Neural-network predictions for real and hypothetical materials.

ML-r2SCAN+rVV10 run on C9H11CdClN6F (space group P-1) finished: hole effective mass = 10 m₀
ML-DFT-r2SCAN run on K3Li(SO4)2 (space group P-3m1) finished: hole effective mass = 6 m₀
ML-r2SCAN+rVV10 run on barium bismuth indium sulfide (Ba2BiInS5) (space group Cmm2) finished: hole effective mass = 0.9 m₀
ML-DFT-r2SCAN run on zirconium titanium oxide (Zr3TiO8) (space group P1) finished: hole effective mass = 2.8 m₀